Approximate values: calculated results with some random noise added.

Estimated association energy for (F_O–Lu_Hf)[0] formed from F_O[+1] + Lu_Hf[-1] (energy cost of separating the pair) for a nearest-neighbor F_O–Lu_Hf pair in monoclinic HfO₂ (#14) (approximate DFT (r2SCAN)): 0.20 eV.
Evaluating the association energy for p-type limit, EF = Ev (energy cost of separating the pair) for a nearest-neighbor Ga_Si–Cᵢ pair in 4H-SiC with approximate hybrid DFT (HSE06) gives about 1.26 eV.
What does approximate PBE0 give for the association energy for (La_Hf–Hᵢ)[-2] formed from La_Hf[-1] + Hᵢ[-1] (energy cost of separating the pair) of a nearest-neighbor La_Hf–Hᵢ pair in HfSiO₄ (#141)? -0.31 eV.
The predicted association energy for (La_Sr–V_Sr)[-1] formed from La_Sr[+1] + V_Sr[-2] (energy cost of separating the pair) for a nearest-neighbor La_Sr–V_Sr pair in tetragonal SrTiO₃ (remark: sensitive to the host's soft mode; the perfect host can distort, which the reference lacks), using approximate hybrid DFT (HSE06), is -0.1 eV.
For a nearest-neighbor Mg_B–O_N pair in hexagonal BN, the approximate DFT (r2SCAN) association energy for (Mg_B–O_N)[+1] formed from Mg_B[0] + O_N[+1] (energy cost of separating the pair) is about 2.16 eV.
Modelling a nearest-neighbor F_O–Zr_Y pair in C-type Y₂O₃ with approximate DFT (r2SCAN), one finds that the association energy for (F_O–Zr_Y)[-2] formed from F_O[-1] + Zr_Y[-1] (energy cost of separating the pair) is about 0.51 eV.
